{"compound": "SrO(110)/Au(001) interface", "method": "ML-r2SCAN+rVV10 with HSE06 band edges", "φBn [eV]": 2.43}